ML estimates

Calculations on Mg3Cu2Sn20Te25 (No. 1) with ML-r²SCAN+rVV10 yield a hole mass of 0.31 m_e.
With ML-r2SCAN meta-GGA, we obtain for crystalline Ti3YN4 on amorphous HfO2 (remark: a learned potential made the glass) a unrelaxed work of separation of 2.0 J/m².
With an ML model of a learned potential, we obtain for non-crystalline GaGeAsTe (atomic ratio Ga:Ge:As:Te = 6:30:26:38) a density of 5.2 g/cm³.
Calculations on zinc silicon nitride (No. 33) with ML-r2SCAN meta-GGA (remark: without LO-TO splitting) yield a highest zone-center phonon of 927 cm-1.